Estimates for ideal, clean interfaces

Im-3m Fe(110) on P-3m1 Ho2O2Se(01-11); ML-r2SCAN+rVV10 (remark: this method failed a lab check: work of separation); ideal work of separation 1.8 J/m2
Pm-3m NdCd(110) on R-3m Bi2GeTe4(0001); ML-r2SCAN+rVV10 (remark: this method failed a lab check: work of separation); ideal work of separation 1.29 J/m2
tetragonal Zr3GeO8 (001) on rhombohedral BaTiF6 (10-10); ML-r2SCAN+rVV10; ideal work of separation 1.13 J/m2
cubic TaC (100) on cubic AuZn (110); ML-r2SCAN+rVV10; ideal work of separation 1.82 J/m2